Estimates for ideal, clean interfaces

compound & theory & remark & work of separation [J/m²] \\
\hline
F-43m ZnTe(110) on R-3m RbTmO2(0001) & ML-estimated r2SCAN+rVV10 & - & 0.2 \\
cubic LaPt$_2$(110)/C15 LuIr$_2$(110) interface & ML-estimated r2SCAN+rVV10 & - & 4.3 \\
orthorhombic BaCO$_3$(001)/trigonal HfS$_2$(0001) interface & ML-estimated r2SCAN+rVV10 & - & 0.3 \\
Ga(010) on top of TiSi$_2$(001) (C54 structure) & ML-estimated r2SCAN+rVV10 & this method has passed no lab check, and failed one on pairs that react & 2.1 \\
Cd(0001) on Zr-ended CaZrO3(010) (orthorhombic perovskite structure) & ML-estimated r2SCAN+rVV10 & this method failed a lab check: a work of adhesion's change between two substrates & 0.7 \\
orthorhombic Ag$_3$Sn(100)/trigonal HfTe$_2$(0001) interface & ML-estimated r2SCAN+rVV10 & - & 0.5 \\
orthorhombic BaCO$_3$(100)/orthorhombic GeS(100) interface & ML-estimated r2SCAN+rVV10 & - & 0.4 \\
tetragonal TiGa$_3$(112)/rock-salt NdS(100) interface & ML-estimated r2SCAN+rVV10 & - & 1.4 \\
monoclinic MoO$_2$(10$\bar{1}$)/orthorhombic CaAg(001) interface & ML-estimated r2SCAN+rVV10 & - & 1.8 \\
orthorhombic Nb$_2$C(100)/orthorhombic CuTe(001) interface & ML-estimated r2SCAN+rVV10 & - & 1.9 \\
monoclinic ZrSe$_3$(001)/loellingite FeAs$_2$(010) interface & ML-estimated r2SCAN+rVV10 & - & 0.3 \\
Pm-3m LaZn(100) on F-43m TmNiSb(110) & ML-estimated r2SCAN+rVV10 & this method failed a lab check: work of separation & 2.2 \\
CsCl-type TbZn(110)/cubic TiRu(110) interface & ML-estimated r2SCAN+rVV10 & - & 3.4 \\
P-6m2 ZrTe(10-11) on R-3 CaPtF6(01-12) & ML-estimated r2SCAN+rVV10 & this method failed a lab check: work of separation & 4.8 \\
Fm-3m Co2MnSi(110) on Fm-3m ScSe(100) & ML-estimated r2SCAN+rVV10 & - & 2.1 \\
tetragonal Nb$_5$Te$_4$(100)/hexagonal TaS$_2$(0001) interface & ML-estimated r2SCAN+rVV10 & - & 0.3 \\
I41/amd MoB(001) on Pm-3n Cr3Si(100) & ML-estimated r2SCAN+rVV10 & - & 5.4 \\
NiAl(110) on PtCoO2(11−20) (delafossite structure) & ML-estimated r2SCAN+rVV10 & this method has passed no lab check, and failed one on pairs that react & 2.8 \\
cubic GaAs(110)/rhombohedral Cs$_2$O(0001) interface & ML-estimated r2SCAN+rVV10 & - & 0.3 \\
bcc Na(100)/fcc Pt(111) interface & ML-estimated r2SCAN+rVV10 & - & 2.1 \\
D022 NbGa$_3$(112)/cubic AlP(110) interface & ML-estimated r2SCAN+rVV10 & this method failed a lab check: work of separation & 1.5 \\
orthorhombic Nb$_5$B$_6$(010)/cubic PbTe(100) interface & ML-estimated r2SCAN+rVV10 & this method failed a lab check: work of separation & 2.3 \\
cubic YB$_{12}$(100)/CsCl-type HoHg(110) interface & ML-estimated r2SCAN+rVV10 & - & 2.9 \\
P63/mmc AuSn(10-10) on Fm-3m SnTe(100) & ML-estimated r2SCAN+rVV10 & this method failed a lab check: work of separation & 0.8 \\
fcc Cu(111)/hexagonal Ti$_5$Si$_3$(10$\bar{1}$0) interface & ML-estimated r2SCAN+rVV10 & - & 3.5 \\
Pt$_3$Sn(111) on top of B-terminated MgB$_2$(0001) (aluminium diboride type) & ML-estimated r2SCAN+rVV10 & this method has passed no lab check, and failed one on pairs that react & 3.4 \\
cubic YH$_2$(110)/zinc-blende AlSb(110) interface & ML-estimated r2SCAN+rVV10 & this method failed a lab check: work of separation & 1.2 \\
L12 ScRh$_3$(110)/cubic GaP(110) interface & ML-estimated r2SCAN+rVV10 & this method failed a lab check: work of separation & 3.4 \\
orthorhombic LaRh(111)/skutterudite IrAs$_3$(110) interface & ML-estimated r2SCAN+rVV10 & this method failed a lab check: work of separation & 2.5 \\
rutile IrO$_2$(101)/tetragonal Sr$_2$ZnN$_2$(110) interface & ML-estimated r2SCAN+rVV10 & this method failed a lab check: work of separation & 2.1 \\
hexagonal PtSn(10$\bar{1}$0)/fcc Cu(100) interface & ML-estimated r2SCAN+rVV10 & - & 2.2 \\
Sr(111) on top of VSi-terminated V$_3$Si(001) (A15 type) & ML-estimated r2SCAN+rVV10 & this method has passed no lab check, and failed one on pairs that react & 1.9 \\